Predictions of a model fitted to DFT for real and hypothetical materials (not calculations).

When β-AlIn0.25Ga0.75O3/β-Al1.5In0.25Ga0.25O3 grown on β-Ga2O3(010) is calculated with an ML model of a dielectric-dependent hybrid+SOC (remark: this method failed a lab check), the hole barrier from the first layer into the second is 0.11 eV. When β-Al1.25In0.25Ga0.5O3/β-Al1.5In0.5O3 on β-Al1.5Ga0.5O3(−201) is calculated with an ML model of a dielectric-dependent hybrid+SOC (remark: this method failed a lab check), the hole barrier from the first layer into the second is -0.10 eV. We ran an ML model of a dielectric-dependent hybrid+SOC on β-Al1.25In0.25Ga0.5O3/β-(Al0.125Ga0.875)2O3 grown on β-Al1.25In0.25Ga0.5O3(−201) (remark: this method failed a lab check) and found that its hole barrier from the first layer into the second is -0.07 eV. When PbTi0.5Ge0.5O3/NaTa0.5Sb0.5O3 grown on NaSbO3(001) is calculated with an ML model of a dielectric-dependent hybrid+SOC (remark: this method failed a lab check), the hole barrier from the first layer into the second is 1.80 eV. When β-(Al0.75Ga0.25)2O3/β-(Al0.625Ga0.375)2O3 grown on β-Al0.25Ga1.75O3(−201) is calculated with an ML model of a dielectric-dependent hybrid+SOC (remark: this method failed a lab check), the hole barrier from the first layer into the second is -0.08 eV. When NaSbO3/PbTi0.75Ge0.25O3 grown on SrTiO3(001) is calculated with an ML model of a dielectric-dependent hybrid+SOC (remark: this method failed a lab check), the hole barrier from the first layer into the second is -1.94 eV. When β-Al1.5Ga0.5O3/β-Al0.75Ga1.25O3 on β-Al0.25In0.5Ga1.25O3(010) is calculated with an ML model of a dielectric-dependent hybrid+SOC (remark: this method failed a lab check), the hole barrier from the first layer into the second is -0.17 eV. When β-Al1.25In0.25Ga0.5O3/β-(Al0.75In0.25)2O3 grown on β-AlGaO3(010) is calculated with an ML model of a dielectric-dependent hybrid+SOC (remark: this method failed a lab check), the hole barrier from the first layer into the second is 0.08 eV. We ran an ML model of a dielectric-dependent hybrid+SOC on CaZrO3/KNbO3 grown on BiScO3(001) (remark: this method failed a lab check) and found that its hole barrier from the first layer into the second is -0.59 eV. We ran an ML model of a dielectric-dependent hybrid+SOC on LaSc0.25Y0.75O3/KTaO3 grown on SrTiO3(001) (remark: this method failed a lab check) and found that its hole barrier from the first layer into the second is 0.20 eV. When BaZr0.5Ti0.5O3/Ba0.5Sr0.5HfO3 grown on LSAT(001) is calculated with an ML model of a dielectric-dependent hybrid+SOC (remark: this method failed a lab check), the hole barrier from the first layer into the second is 0.30 eV. We ran an ML model of a dielectric-dependent hybrid+SOC on Sr0.5Ca0.5Hf0.5Sn0.5O3/LaAl0.25Y0.75O3 grown on SrTiO3(001) (remark: this method failed a lab check) and found that its hole barrier from the first layer into the second is -0.79 eV. When SrHfO3/PbHfO3 on SrTiO3(001) is calculated with an ML model of a dielectric-dependent hybrid+SOC (remark: this method failed a lab check), the hole barrier from the first layer into the second is -1.19 eV. We ran an ML model of a dielectric-dependent hybrid+SOC on LaAl0.25Sc0.75O3/KTaO3 grown on BaHf0.25Ti0.75O3(001) (remark: this method failed a lab check) and found that its hole barrier from the first layer into the second is 0.01 eV. When NaNb0.75Sb0.25O3/LaAl0.5Sc0.5O3 grown on Sr0.5Pb0.5SnO3(001) is calculated with an ML model of a dielectric-dependent hybrid+SOC (remark: this method failed a lab check), the hole barrier from the first layer into the second is 0.08 eV. We ran an ML model of a dielectric-dependent hybrid+SOC on β-Ga2O3/β-Al1.25Ga0.75O3 on β-Ga2O3(001) (remark: this method failed a lab check) and found that its hole barrier from the first layer into the second is 0.19 eV. When β-(Al0.75In0.25)2O3/β-Al0.75In0.25GaO3 grown on β-Al1.5In0.25Ga0.25O3(010) is calculated with an ML model of a dielectric-dependent hybrid+SOC (remark: this method failed a lab check), the hole barrier from the first layer into the second is -0.25 eV. We ran an ML model of a dielectric-dependent hybrid+SOC on AgTaO3/LaSc0.75In0.25O3 grown on La0.5Bi0.5In0.5Lu0.5O3(001) (remark: this method failed a lab check) and found that its hole barrier from the first layer into the second is 0.62 eV. We ran an ML model of a dielectric-dependent hybrid+SOC on PbTiO3/LaGaO3 grown on CaTiO3(001) (remark: this method failed a lab check) and found that its hole barrier from the first layer into the second is 1.47 eV. When LaScO3/K0.5Ag0.5NbO3 grown on KNbO3(001) is calculated with an ML model of a dielectric-dependent hybrid+SOC (remark: this method failed a lab check), the hole barrier from the first layer into the second is -0.39 eV. When NaTaO3/KTa0.5Sb0.5O3 grown on GdScO3(001) is calculated with an ML model of a dielectric-dependent hybrid+SOC (remark: this method failed a lab check), the hole barrier from the first layer into the second is 0.29 eV. We ran an ML model of a dielectric-dependent hybrid+SOC on BiAl0.25Y0.75O3/SrZr0.5Sn0.5O3 on SrTiO3(001) (remark: this method failed a lab check) and found that its hole barrier from the first layer into the second is 1.66 eV. When LaAl0.5Sc0.5O3/Ba0.5Ca0.5Sn0.75Ge0.25O3 on NaTa0.75Nb0.25O3(001) is calculated with an ML model of a dielectric-dependent hybrid+SOC (remark: this method failed a lab check), the hole barrier from the first layer into the second is 0.63 eV. We ran an ML model of a dielectric-dependent hybrid+SOC on CaZr0.75Ti0.25O3/BiAlO3 grown on LaAl0.75In0.25O3(001) (remark: this method failed a lab check) and found that its hole barrier from the first layer into the second is -0.94 eV.